Formula, Space group, System, Functional, Remark, Result
CaZnSe2, No. 26, -, ML-r²SCAN and r²SCAN+rVV10, -, optical permittivity ε_opt 5.2
Ru(0001) on BeO(11−20) (wurtzite structure), -, -, ML-r²SCAN+rVV10, this method failed a lab check, interface separation energy 0.9 J m-2
Ti4O3Cl2, No. 143, -, ML-r2SCAN, -, estimated band gap 0.0 eV
Gd2W3O12, C2/c, (11-1) surface, ML-r²SCAN+U+rVV10, -, E_surf 0.8 J m-2
"amorphous Ge–P–Te–Se (4 at.% Ge, 18 at.% P, 76 at.% Te and 2 at.% Se)", -, -, ML-r²SCAN with HSE06's shift, a learned potential made the glass; this method failed a lab check, estimated Eg (Tauc) 0.5 eV
BaLaGaTiO6, No. 216, -, ML-r2SCAN, -, optical permittivity ε_opt 5.1
Ti6Re3SN2, No. 31, -, ML-r2SCAN, -, E_form -1.1 eV per atom
GdNb4Se8, P63/mmc, (0001) surface, ML-r2SCAN, -, work function φ 3.0 eV
CuCd2InS4, No. 121, -, ML-r²SCAN+rVV10, -, E_form -0.7 eV per atom
NaSmTe2, No. 166, -, ML-r2SCAN, -, G-modulus 20 GPa
GeAl(HAsO4)(AsO4)·2H2O, P21, (010) surface, ML-r²SCAN+rVV10, -, E_vac − E_VBM 7.6 eV
Hf4GeP7Ru4, No. 38, -, ML-r²SCAN+rVV10, -, E_form -0.9 eV per atom
LaY6Sc3Ni2Te6(12-32), No. 160, -, ML-r2SCAN, -, E_surf 0.8 J m-2
Gd9Pt4Cu5Sb9, No. 119, -, ML-HSE06, -, estimated band gap 0.0 eV
InGa3N4(010) (Cm) [wurtzite (11-20)] deposited on SrWO4(101) (I4_1/a), -, -, ML-r²SCAN+rVV10 with HSE06 band edges, -, valence band offset of InGa3N4 with respect to SrWO4 2.2 eV
Ti2Cu3 on InGaAs2(001), -, -, ML-r2SCAN, -, interface energy per unit area -0.3 J m-2
Cs2Sr2BiSb, No. 99, -, ML-GW (G0W0 from HSE06), -, estimated band gap 2.2 eV
NaMg3SbO6, No. 5, -, ML-r²SCAN+U, -, E_form -2.5 eV per atom
Ho5Nb9Bi6Pt, P4mm, -, ML-r2SCAN, -, B0 91 GPa
amorphous S95Sc5 oxynitride with 32% N, -, -, ML-HSE06, a learned potential made the glass, estimated gap with tail states 4.0 eV
Zr9Mn28Cr3Co3(11-20), No. 160, -, ML-r2SCAN, -, E_surf 2.0 J m-2
"amorphous Y-Si-Al-O-N (cation ratio Y:Si:Al = 44:43:13, N/(N+O) = 0.37)", -, -, ML-HSE06, a learned potential made the glass, estimated gap with tail states 4.2 eV
Al2VO4, No. 164, -, ML-r²SCAN+U, without LO-TO splitting, highest Γ-point phonon frequency 865 cm^-1
double perovskite barium indium niobate, -, "point defect Y_Ba, growth conditions giving the lowest defect formation energy", ML-r²SCAN with HSE06 band edges, further charges may be stable, formation energy (EF = Eg/2) 1.0 eV